| Formula | Symmetry | System | Method | Remark | Result |
|---|---|---|---|---|---|
| ORhGa2 | Cmme | (111) surface | ML-r²SCAN | - | vacuum work function 4.57 eV |
| VZn6CuTe3S6 | I-42d | - | ML-r2SCAN+rVV10 | - | mh 1.11 m_e |
| ErTi2Zn4SiNi | Pca2_1 | - | ML-r²SCAN | - | plasma frequency ωp 2.32 eV |
| (112) BaAu3Ga4 surface | P4/mmm | - | ML-r²SCAN | - | surface energy per unit area 0.73 J m⁻² |
| Al2PoS4 | I4/m | - | ML-r²SCAN | - | mh 1.49 m_e |
| La2BCrO6 | Pmc2_1 | - | ML-HSE06 | - | E_f -3.10 eV per atom |
| ZnO-TiO2 glass (molar ratio 86:14) | - | - | ML-r2SCAN+rVV10 | a learned potential made the glass | density ρ 5.31 g/cm³ |
| Fe3H | I-4m2 | - | ML-r²SCAN | - | plasma frequency ωp 5.16 eV |
| Nb2O5(001) (C2/c)/MnPS3(001) (C2/m) | - | - | ML-r2SCAN+rVV10 with HSE06 band edges | - | VBO (Nb2O5 − MnPS3) -2.14 eV |
| (30-1) ZnHf6N3 surface | P2_1/m | - | ML-r²SCAN | - | vacuum work function 4.00 eV |
| amorphous Si73B14Ta13 oxide | - | - | ML-r²SCAN | a learned potential made the glass | ε(0) 4.71 |
| amorphous Nb86K10Lu4 oxide | - | - | ML-r2SCAN with HSE06's shift | a learned potential made the glass; this method failed a lab check | predicted Eg (Tauc) 4.20 eV |
| Y0.6Nb0.4O1.9/GaN | - | - | ML-r2SCAN with hybrid band edges | a learned potential made the glass; this method failed a lab check | CBO (Y0.6Nb0.4O1.9 − GaN) 1.15 eV |
| InAsP (P fraction 0.8125)/In0.4375Ga0.5625As0.9375P0.0625 heterostructure, (001) orientation, at the in-plane lattice constant of InP | - | - | ML-HSE06 + spin-orbit coupling | this method failed a lab check | CBO (In0.4375Ga0.5625As0.9375P0.0625 − InAs0.1875P0.8125) -0.18 eV |
| Ce2Ni3Si5 | Ibam | - | ML-r²SCAN | - | ρ(300 K) 42.4 μΩ-cm |
| C9Al | P4/mmm | - | ML-r²SCAN | - | shear modulus G 131 GPa |